Surrogate-model predictions

formula	functional	remark	result
TiAlN$_{2}$(001) [rock salt (100)] on CoCr$_{2}$O$_{4}$(100)	estimated r2SCAN+rVV10	this method failed a lab check: work of separation	ideal work of separation (W$_{sep}$) 3.61 J/m^2
α-W(110) on Na$_{3}$Sb(0001)	estimated r2SCAN+rVV10	this method failed a lab check: work of separation	ideal work of separation (W$_{sep}$) 1.12 J/m^2
TaSb$_{2}$(20$\bar{1}$) on In(001)	estimated r2SCAN+rVV10	-	ideal work of separation (W$_{sep}$) 1.22 J/m^2
P63/mmc Dy(0001) on I4/mcm CoSn2(100)	estimated r2SCAN+rVV10	-	ideal work of separation (W$_{sep}$) 2.61 J/m^2
Mo$_{2}$C(010) on Ca$_{2}$Al$_{2}$O$_{5}$(010)	estimated r2SCAN+rVV10	this method failed a lab check: work of separation	ideal work of separation (W$_{sep}$) 2.23 J/m^2
R-3m SrCN2(01-12) on Pm-3m Ca3PN(110)	estimated r2SCAN+rVV10	-	ideal work of separation (W$_{sep}$) 0.81 J/m^2
RuAs$_{2}$(010) on AlN(0001)A	estimated r2SCAN+rVV10	-	ideal work of separation (W$_{sep}$) 2.37 J/m^2
R-3m BaNiF6(11-20) on P63/mmc WSe2(0001)	estimated r2SCAN+rVV10	-	ideal work of separation (W$_{sep}$) 0.36 J/m^2
LiPd(0001) on TiSi(001)	estimated r2SCAN+rVV10	-	ideal work of separation (W$_{sep}$) 3.3 J/m^2
Ta$_{2}$B(001) on NdScO$_{3}$(100)	estimated r2SCAN+rVV10	this method failed a lab check: work of separation	ideal work of separation (W$_{sep}$) 2.27 J/m^2
R-3m MgCN2(11-20) on F-43m BP(110)	estimated r2SCAN+rVV10	-	ideal work of separation (W$_{sep}$) 0.66 J/m^2
CuAu(101) on MgO(100)	estimated r2SCAN+rVV10	this method failed a lab check: work of separation	ideal work of separation (W$_{sep}$) 0.82 J/m^2
interface between TiAl(101) and MnP-structured PtSi(210)	estimated r2SCAN+rVV10	this method has passed no lab check, and failed one on pairs that react	separation work 3.1 J/m^2
Nb(110) on PtCoO$_{2}$(01$\bar{1}$2)	estimated r2SCAN+rVV10	-	ideal work of separation (W$_{sep}$) 4.09 J/m^2
NbRh$_{3}$(111) on InBi(102)	estimated r2SCAN+rVV10	-	ideal work of separation (W$_{sep}$) 2.53 J/m^2
Cmcm BaPd(010) on P6/mmm TaB2(0001)	estimated r2SCAN+rVV10	-	ideal work of separation (W$_{sep}$) 1.87 J/m^2